{"formula": "CoSn2 on In2AsP(110)", "xc": "ML-r2SCAN", "interfacial energy σ [J m⁻²]": 0.64}
{"formula": "CuSe2/4H-SiC (0001)", "xc": "ML-r2SCAN", "interfacial energy σ [J m⁻²]": 1.20}